R3̄m Sb (0001) with an I4/mcm TiSb₂ (112) overlayer by ML-r²SCAN+rVV10 (remark: this method failed a lab check) → work of separation 0.68 J/m²
P4/nmm AgLaOS (001) with a Fm3̄m SrS (100) overlayer by ML-r²SCAN+rVV10 (remark: this method failed a lab check) → work of separation 1.09 J/m²
P4̄2₁m AgYTe₂ (001) with a Pbcn V₂C (111) overlayer by ML-r²SCAN+rVV10 (remark: this method failed a lab check) → work of separation 2.06 J/m²
P2/c ScNbO4(110) on F-43m CdTe(100) by ML-r²SCAN+rVV10 (remark: this method failed a lab check) → work of separation 0.42 J/m²
P-3m1 MgI2(0001) on C2/c LiTa3O8(110) by ML-r²SCAN+rVV10 (remark: this method failed a lab check) → work of separation 0.17 J/m²
P4₂/m La₂Pd₂O₅ (100) with a Pa3̄ PdSb₂ (100) overlayer by ML-r²SCAN+rVV10 (remark: this method failed a lab check) → work of separation 0.92 J/m²
P63mc AlN(0001)A on P-3m1 MgAl2C2(0001) by ML-r²SCAN+rVV10 (remark: this method failed a lab check) → work of separation 2.72 J/m²
P2₁/m HfSe₃ (001) with a Pnnm CaCl₂ (100) overlayer by ML-r²SCAN+rVV10 (remark: this method failed a lab check) → work of separation 0.14 J/m²